Surrogate-model predictions

Q: What does surrogate r2SCAN+rVV10 give for the FeNi (101)/Ru₂B₃ (101̄0) interface?
A: The interface separation energy is 4.7 J/m^2.

Task: estimate the surrogate r2SCAN+rVV10 result for I4/mmm Gd2BiO2(101) on R-3m GeSb2Te4(0001) (remark: this method failed a lab check: work of separation).
Answer: interface separation energy 0.6 J/m^2

Task: estimate the surrogate r2SCAN+rVV10 result for the In (101)/TiSe₂ (0001) interface.
Answer: interface separation energy 0.6 J/m^2

Q: What does surrogate r2SCAN+rVV10 give for the HfSi (001)/TiTe₂ (0001) interface?
A: The interface separation energy is 1.2 J/m^2.

Task: estimate the surrogate r2SCAN+rVV10 result for the SiO₂ (001) [I4̄2d]/Sr₃GeO (010) interface.
Answer: interface separation energy 3.3 J/m^2

Q: What does surrogate r2SCAN+rVV10 give for Fm-3m Al(100) on Pnma PtGe(001)?
A: The interface separation energy is 2.3 J/m^2.

Task: estimate the surrogate r2SCAN+rVV10 result for Pm-3m ThRh3(100) on I-42d ZnGeAs2(100) (remark: this method failed a lab check: work of separation).
Answer: interface separation energy 3.4 J/m^2

Task: estimate the surrogate r2SCAN+rVV10 result for Ir(001) on VB(111) (CrB structure) (remark: this method has passed no lab check, and failed one on pairs that react).
Answer: work of interfacial separation per unit area 6.2 J/m^2